Estimates for ideal, clean interfaces

Pnnm Ti2Se(010) on Fm-3m Cu(111) by estimated r2SCAN+rVV10 => ideal work of separation 2.64 J/m²
InF3(0001) with an Ag3Sn(100) overlayer by estimated r2SCAN+rVV10 (remark: this method failed a lab check: work of separation) => ideal work of separation 0.52 J/m²
Fd-3m YIr2(110) on Pm-3m ZrIr3(100) by estimated r2SCAN+rVV10 => ideal work of separation 4.55 J/m²
SrHg(100) with an Au(111) overlayer by estimated r2SCAN+rVV10 => ideal work of separation 2.33 J/m²
Fm-3m PmPo(100) on Im-3m Ta(100) by estimated r2SCAN+rVV10 => ideal work of separation 2.44 J/m²
film of Pb(001) on W-terminated WC(0001) by estimated r2SCAN+rVV10 (remark: this method has passed no lab check, and failed one on pairs that react) => ideal work of separation 2.44 J/m²
La4Ti3O12(0001) with a tetragonal MoO2(101) overlayer by estimated r2SCAN+rVV10 (remark: this method failed a lab check: work of separation) => ideal work of separation 1.3 J/m²
Cu3Au(111) on Si-ended CoSi(111) (FeSi structure) by estimated r2SCAN+rVV10 (remark: this method has passed no lab check, and failed one on pairs that react) => ideal work of separation 3.02 J/m²